Q: What does ML-r2SCAN give for Ga$_2$TiCN$_2$ (space group P321, #150)?
A: The cohesive energy is 5.2 eV per atom.

Task: estimate the ML-r2SCAN result for CaSc2Pd4Ge4 (space group Immm).
Answer: reflectivity at 450 nm 48 %